Neural-network predictions for possibly hypothetical materials (not simulated directly).

Compound, Space group, Theory, Remark, Maximum zone-center phonon frequency (no LO-TO splitting) [cm-1]
CaCrGe4O10, P4/ncc, ML-r2SCAN+U, without LO-TO splitting, 985
Sr2SnSb2, Cmc2_1, ML-r2SCAN+rVV10, without LO-TO splitting, 168
Zr3Cr2O12, Pbcn, ML-r²SCAN, without LO-TO splitting, 1036
NaNiSi2O6, C2/c, ML-r²SCAN, without LO-TO splitting, 1040
MgNi2, Fd-3m, ML-r²SCAN, without LO-TO splitting, 340
La3O3(O2)2, P21/m, ML-r²SCAN, without LO-TO splitting, 1240
SrLuCuSe3, Cmcm, ML-r²SCAN, without LO-TO splitting, 195
Ba2InTaO6, P2_1/c, ML-r²SCAN, without LO-TO splitting, 820